Q: What does ML-HSE give for AlMn₃Gd₃BaAs₂O₁₃ (P-1)?
A: The ε_inf is 4.09.

Task: estimate the ML-r2SCAN with HSE06 band edges result for the Os/3C-SiC(001) metal-semiconductor junction (remark: this method failed a lab check).
Answer: Φ_Bn 0.65 eV

Task: estimate the ML-r2SCAN+rVV10 with HSE06 band edges result for the MgS(100) [Fm-3m]/PbSe(100) [Fm-3m] heterointerface, coincidence cell 2.
Answer: valence band offset of MgS with respect to PbSe -1.43 eV

Q: What does an ML model of a dielectric-dependent hybrid with spin–orbit coupling give for β-Ga₂O₃/β-AlIn₀.₂₅Ga₀.₇₅O₃, (−201) orientation, at the in-plane lattice constant of β-Al₀.₅Ga₁.₅O₃ (remark: this method failed a lab check)?
A: The conduction band offset of β-AlIn₀.₂₅Ga₀.₇₅O₃ with respect to β-Ga₂O₃ is 0.62 eV.

Q: What does ML-r2SCAN+rVV10 give for MgNa₂Te₂ (Ibam)?
A: The effective mass of electrons is 0.227 m_e.

Task: estimate the ML-r²SCAN result for the In₂RhZr₆(10-10) surface (P-62m).
Answer: surface energy 1.60 J m⁻²

Task: estimate the ML-GGA-PBEsol result for GdGa2Si2 (I4/mmm).
Answer: intrinsic resistivity at 300 K 21.2 micro-ohm cm

Q: What does an ML model of a dielectric-dependent hybrid with spin–orbit coupling give for Sr₀.₅Pb₀.₅Sn₀.₇₅Ti₀.₂₅O₃/SrZr₀.₅Sn₀.₅O₃, (001) orientation, at the in-plane lattice constant of K₀.₅Na₀.₅Ta₀.₅Nb₀.₅O₃ (remark: this method failed a lab check)?
A: The valence band offset of Sr₀.₅Pb₀.₅Sn₀.₇₅Ti₀.₂₅O₃ with respect to SrZr₀.₅Sn₀.₅O₃ is 1.32 eV.